Machine-learning estimates, not calculations

AlN, selenium–calcium defect pair (Se(N)–Ca(Al)) by ML-estimated HSE06 -> binding energy (positive if they attract) (Fermi level at the valence band's top) 1.7 eV
4H-SiC, scandium–beryllium defect pair (Sc(C)–Be(Si)) by estimated HSE06 -> binding energy (positive if they attract) (Fermi level at mid-gap) 2.35 eV
β-Ga₂O₃, silicon–iodine defect pair (Si(Ga)–I(O)) by ML-HSE06 -> binding energy (positive if they attract) (I_O(+3) + Si_Ga(+1) → I_O–Si_Ga(+4)) -1.33 eV
cubic Sc2O3 (space group Ia-3), Ga on Sc's site next to Mo on Sc's site by ML-estimated HSE06 -> binding energy (positive if they attract) (Ga_Sc(0) + Mo_Sc(+1) → Ga_Sc–Mo_Sc(+1)) 0.14 eV
ZnO, sulfur–lanthanum defect pair (S(O)–La(Zn)) by estimated HSE06 -> binding energy (positive if they attract) (between neutral defects) -0.16 eV
hexagonal La2O3 (space group P-3m1), interstitial Be next to interstitial N by ML-estimated HSE06 -> binding energy (positive if they attract) (Be_i(+2) + N_i(+2) → Be_i–N_i(+4)) -0.26 eV
monoclinic HfO2 (space group P21/c), Be on Hf's site next to Zr on Hf's site by ML-predicted HSE06 -> binding energy (positive if they attract) (Be_Hf(-2) + Zr_Hf(0) → Be_Hf–Zr_Hf(-2)) 0.12 eV
monoclinic ZnGaInO₄ (space group No. 10), tin–silicon defect pair (Sn(In)–Si(Zn)), ordered alloy structure by surrogate HSE06 -> binding energy (positive if they attract) (between neutral defects) -0.65 eV
α-Al₂O₃ (space group No. 167), magnesium–barium defect pair (Mg(Al)–Ba(Al)) by estimated HSE06 -> binding energy (positive if they attract) (Ba_Al(+1) + Mg_Al(-1) → Ba_Al–Mg_Al(0)) 0.92 eV
α-quartz SiO₂, sodium–niobium defect pair (Naᵢ–Nb(Si)) by ML-predicted HSE06 -> binding energy (positive if they attract) (Nb_Si(-1) + Na_i(-1) → Nb_Si–Na_i(-2)) 0.47 eV
fluorite CaF₂, vacancy–manganese defect pair (V(F)–Mn(Ca)) by estimated HSE06 -> binding energy (positive if they attract) (Mn_Ca(+1) + v_F(+1) → Mn_Ca–v_F(+2)) -0.2 eV
CdTe, tungsten–indium defect pair (W(Cd)–In(Cd)) by ML-predicted HSE06 -> binding energy (positive if they attract) (Fermi level at the conduction band's bottom) 0.12 eV
MgO (space group Fm-3m), As on O's site next to Be on Mg's site by ML-predicted HSE06 -> binding energy (positive if they attract) (As_O(0) + Be_Mg(0) → As_O–Be_Mg(0)) 1.42 eV
monoclinic ZrO2 (space group P21/c), vacancy of O next to interstitial Ni by estimated HSE06 -> binding energy (positive if they attract) (Fermi level at mid-gap) 0.35 eV
hexagonal BN, iron–gallium defect pair (Feᵢ–Ga(B)) by surrogate HSE06 -> binding energy (positive if they attract) (Ga_B(0) + Fe_i(+1) → Ga_B–Fe_i(+1)) 0.5 eV
zircon-type ZrSiO₄, nitrogen–barium defect pair (Nᵢ–Ba(Zr)) by surrogate HSE06 -> binding energy (positive if they attract) (Ba_Zr(-1) + N_i(+2) → Ba_Zr–N_i(+1)) 2.61 eV
2H-MoS₂ (space group No. 194), niobium–germanium defect pair (Nb(Mo)–Ge(Mo)) by surrogate HSE06 -> binding energy (positive if they attract) (Ge_Mo(-2) + Nb_Mo(-1) → Ge_Mo–Nb_Mo(-3)) -0.9 eV
α-quartz GeO₂ (space group No. 152), tantalum–carbon defect pair (Ta(Ge)–C(Ge)) by estimated HSE06 -> binding energy (positive if they attract) (C_Ge(0) + Ta_Ge(0) + e⁻ → C_Ge–Ta_Ge(-1)) 0.99 eV
InP, tellurium–selenium defect pair (Te(P)–Se(P)) by surrogate HSE06 -> binding energy (positive if they attract) (Se_P(+1) + Te_P(+1) → Se_P–Te_P(+2)) -0.32 eV
Si, aluminum–vacancy pair (V(Si)–Al(Si)) by ML-HSE06 -> binding energy (positive if they attract) (Al_Si(-1) + v_Si(-1) → Al_Si–v_Si(-2)) 0.83 eV
wurtzite BeO (space group No. 186), tungsten–calcium defect pair (W(Be)–Ca(Be)) by ML-estimated HSE06 -> binding energy (positive if they attract) (Ca_Be(0) + W_Be(+3) → Ca_Be–W_Be(+3)) 0.04 eV
tetragonal HfSiO₄ (space group No. 141), niobium–carbon defect pair (Nb(Hf)–C(Hf)) by surrogate HSE06 -> binding energy (positive if they attract) (C_Hf(0) + Nb_Hf(0) → C_Hf–Nb_Hf(0)) 0.42 eV
Ge, manganese–cobalt defect pair (Mnᵢ–Coᵢ) by ML-predicted HSE06 -> binding energy (positive if they attract) (Co_i(+1) + Mn_i(0) → Co_i–Mn_i(+1)) 0.37 eV
cubic Cu₂O (space group No. 224), titanium–nitrogen defect pair (Ti(Cu)–N(O)) by surrogate HSE06 -> binding energy (positive if they attract) (Fermi level at mid-gap) 1.01 eV